ML-HSE06 gives YbU(BO3)2 (R-3) an estimated band gap of 0.98 eV. ML-HSE06 gives RbAl3Ge4H8N10 (I-4) an estimated band gap of 4.41 eV.